# Values estimated by a neural network (not simulated directly)

Formula	Symmetry	Case	Method	Lattice contribution to thermal conductivity in the isotopically pure limit [W m-1 K-1]
Be$_{12}$Ge$_{3}$Te$_{17}$S	Cmmm, no. 65	at 300 K	ML-DFT-r2SCAN	8